At the ML-r²SCAN with HSE06 band edges level, Ag vacancy in Ag3Ru2Si3P6 in I-43m (in the growth that favours it most) (remark: further charges may be stable) shows a formation energy with the Fermi level at midgap of -0.07 eV.
According to ML-DFT (r2SCAN), Zn7In4Ni14Ag5Pd35 in P3 has an estimated E$_{g}$ of 0.00 eV.